Approximate values: calculated results with some random noise added.

Approximate r2SCAN (VASP, on a learned potential's structure, mesh ang: 32) predicts the energy of segregation per defect for Ir Σ11(113) with P_Ir at the tight GB site to be about -1.4 eV.
With approximate r2SCAN meta-GGA, the upper limit of the migration energy for three-dimensional diffusion for Sb migration by the vacancy mechanism in SiC (P63mc, 4H, on Si's site, paired with a vacancy of Si, charge -2, unpaired electrons: 1) is about 3.85 eV.
Applied to the Rh host with F solute at T = 550 K, approximate r2SCAN meta-GGA gives the free energy of grain boundary segregation as -1.36 eV.
The short answer is that the approximate r2SCAN meta-GGA energy at the In site in bulk InP relative to the main interface site for Ge substituting for Al or In at the In$_{0.5}$Al$_{0.5}$As/InP(001) interface (areal density 1.43 × 10¹⁴ cm⁻²) is about 0.15 eV.
The entry for diffusion of the Ti$_{In}$-Va$_{In}$ complex in bixbyite In$_{2}$O$_{3}$ (-2 charge state) (remark: The lowest form's or the saddle's largest moves, in the smaller cell and then in HSE06, add up to over 0.8 Å, so HSE06's value is less sure) records the approximate r2SCAN meta-GGA E$_{mig}$ for 3D diffusion as 2.76 eV.
In this work, the metastable trap depth E$_{c}$ − E$_{t}$ (7+/8+) for S on O's site next to a vacancy of O in monoclinic HfO2 (P21/c) (remark: S_O–v_O(+8) is lower with its parts further apart; S_O–v_O(+8) has rearranged away from the named sites; S_O–v_O(+8) may not be converged; the host may rearrange around S_O–v_O(+8); a level of S_O–v_O may be missing) at the approximate HSE06 hybrid DFT level is about 4.27 eV.
Evaluating the migration barrier E$_{m}$ in the [0 0 1] direction for interstitial antimony (Sb$_{i}$) diffusion in zircon-type HfSiO$_{4}$ (+3 charge state) with approximate HSE06 hybrid DFT gives 1.9 eV.
